Estimated by a model fitted to DFT

Formula; Method; Remark; Work of separation [J/m²]
Fd-3m LaPt2(111) on P63/mmc Ti2AlC(0001); ML-r2SCAN+rVV10; -; 3.45
cubic LaN(100) covered by B2 ThTe(110); ML-r2SCAN+rVV10; this method failed a lab check: work of separation; 1.68
interface between Pb(111) and berlinite-type GaPO4(01−12); ML-r2SCAN+rVV10; this method failed a lab check: a work of adhesion's change between two substrates; 0.31
cubic LaCd(110) covered by tetragonal Ti2N(111); ML-r2SCAN+rVV10; -; 2.51
Fm-3m Ni(100) on I4/mcm Cr5B3(112); ML-r2SCAN+rVV10; -; 4.63
hexagonal MoC(10-10) covered by orthorhombic AuSn4(010); ML-r2SCAN+rVV10; -; 2.02
cubic ScAuSn(110) covered by cubic V3Ge(110); ML-r2SCAN+rVV10; this method failed a lab check: work of separation; 3.34
orthorhombic perovskite YScO3(100) covered by B3 BeTe(110); ML-r2SCAN+rVV10; -; 1.66
Pm-3m ScAl3(111) on P3121 GaAsO4(0001); ML-r2SCAN+rVV10; this method failed a lab check: work of separation; 2.29
Fm-3m Fe3Si(100) on Pnma Cr3C2(001); ML-r2SCAN+rVV10; -; 5.72
hexagonal GaN(11-20) covered by tetragonal MgAs4(101); ML-r2SCAN+rVV10; -; 1.08
hexagonal Re(10-10) covered by tetragonal Ir3Si(110); ML-r2SCAN+rVV10; -; 5.8
orthorhombic PdP2O6(010) covered by B1 NdS(100); ML-r2SCAN+rVV10; this method failed a lab check: work of separation; 1.5
R-3m NaLuS2(10-14) on Cc Ga2Se3(010); ML-r2SCAN+rVV10; -; 0.65
cubic Ca(100) covered by tetragonal TaMoN(001); ML-r2SCAN+rVV10; -; 1.36
orthorhombic AlInN2(100) [wurtzite (11-20)] covered by tetragonal AlGaAs2(112) [zincblende (110)]; ML-r2SCAN+rVV10; -; 1.5
trigonal La2O3(0001) covered by orthorhombic MoGe2(100); ML-r2SCAN+rVV10; this method failed a lab check: work of separation; 0.98
interface between TiAl(101) and MnP-type NiGe(210); ML-r2SCAN+rVV10; this method has passed no lab check, and failed one on pairs that react; 2.81
cubic TaIr3(100) covered by cubic Ti2C(100); ML-r2SCAN+rVV10; -; 4.83
interface between La(111) and ZrO2-terminated cubic perovskite-type BaZrO3(001); ML-r2SCAN+rVV10; this method failed a lab check: a work of adhesion's change between two substrates; 1.67
hexagonal InGaO3(0001) covered by rhombohedral NaN3(11-20); ML-r2SCAN+rVV10; -; 0.53
bct In(110) covered by TiAl3-type NbGa3(001); ML-r2SCAN+rVV10; -; 1.77
cubic ScAs(100) covered by cubic RuAl(110); ML-r2SCAN+rVV10; -; 2.51
B1 LuN(100) covered by monoclinic Ni3Sn4(100); ML-r2SCAN+rVV10; this method failed a lab check: work of separation; 1.94